ML estimates for materials that may not exist:

formula; symmetry; theory; remark; result
CaBaGeSe4; #11; ML-r2SCAN+rVV10; without LO-TO splitting; top zone-centre optical mode 312 cm-1
Ir2LuY3O11; #11; ML-r2SCAN+U and HSE06; -; low-frequency dielectric constant 21